Estimates for ideal, clean interfaces

estimated r²SCAN+rVV10 gives the BN(110) [F-43m]/SrSb2O6(10-11) [P-31m] interface a work of interfacial separation of 1.89 J/m^2.
estimated r²SCAN+rVV10 gives the CuGaO2(01-12) [R-3m]/GaSb(100) [F-43m] interface a work of interfacial separation of 0.89 J/m^2.
estimated r²SCAN+rVV10 predicts that the KSmS2(10-14) [R-3m]/YCuO2(11-22) [P6_3/mmc] interface has a work of interfacial separation of 0.99 J/m^2.
estimated r²SCAN+rVV10 predicts that La(111) on Ca-ended CaZrO3(010) (orthorhombic perovskite structure) (remark: this method failed a lab check: a work of adhesion's change between two substrates) has a work of separation (WoS) of 1.29 J/m^2.
estimated r²SCAN+rVV10 gives Fm-3m TbAs(100) on P-6m2 WN(10-10) a work of interfacial separation of 1.31 J/m^2.
estimated r²SCAN+rVV10 predicts that Cd(0001) on a BiOCl(001) substrate (remark: this method failed a lab check: a work of adhesion's change between two substrates) has a work of separation (WoS) of 0.36 J/m^2.
estimated r²SCAN+rVV10 gives I222 Ag2BaSnS4(100) on Fm-3m SrF2(111) a work of interfacial separation of 0.45 J/m^2.
estimated r²SCAN+rVV10 gives the PrH2(111) [Fm-3m]/Bi4Se3(0001) [R-3m] interface a work of interfacial separation of 1.18 J/m^2.
estimated r²SCAN+rVV10 predicts that I4/mmm TaNi2(001) on P-3m1 BaMg2Bi2(10-11) (remark: this method failed a lab check: work of separation) has a work of interfacial separation of 1.78 J/m^2.
estimated r²SCAN+rVV10 gives the NbFeSb(100) [F-43m]/BaSnO3(100) [Pm-3m] interface a work of interfacial separation of 2.25 J/m^2.
estimated r²SCAN+rVV10 gives the Na(111) [Im-3m]/Be(0001) [P6_3/mmc] interface a work of interfacial separation of 1.22 J/m^2.
estimated r²SCAN+rVV10 gives the GaSb(100) [F-43m]/PbTiO3(210) [P4mm] interface a work of interfacial separation of 1.03 J/m^2.